Estimates, from a fitted model

For each compound: ML-estimated static dielectric constant; ML-estimated thermal conductivity [W/(m K)]; ML-estimated characteristic Debye temperature [K]
Li6Ti2Cr6O25 | 8.7, 2.25, 415
KNa2PO4 | 7.2, 1.58, 427
TaLaSr2O6 | 29.4, 1.85, 383
K2.94Na0.06B6ClO10 (#160) | 5.7, 2.25, 491
MoCdSO6 | 10.6, 1.77, 282
Lu2KCr3O8 | 14.6, 3.18, 498
KBTe2O8 | 8.9, 2.99, 334
Ta4Ba3Sr2Se15 | 30.1, 0.476, 181
LaBa3P3O12 | 10.4, 2.01, 390
Bi0.73Y0.27VO4 | 31.9, 1.54, 337
AlH0.3F2.7 | 5.6, 9.6, 643
Br0.02I0.98 | 5.2, 0.66, 101
BeAlGeO5H | 7.1, 6.5, 712
NbPrSr2O6 | 32.6, 1.71, 413
RhSF | 11.2, 9.4, 306
Ag0.21Na0.49CoO2 (#194) | 10.7, 4.83, 406